Estimates, from a fitted model

Table. ML-estimated electron effective mass [m₀].
Ge3.4Si0.6P2.65 is 0.328
Fe2PdBr8 (iron palladium bromide) is 5.4
Sm2Br3N is 1.01